Approximate values from a learned model for possibly hypothetical materials (not first-principles results).

At the ML-r²SCAN with HSE06 band edges level, a Ta3Sb/GaN(0001) Schottky contact (remark: this method failed a lab check) shows an n-type barrier height of 0.52 eV.